Approximate values from a learned model for possibly hypothetical materials (not first-principles results):

We ran ML-r²SCAN+U on Gd2 Li3 O6 V1 (space group P-1) and found that its hole effective mass is 13.2 m₀.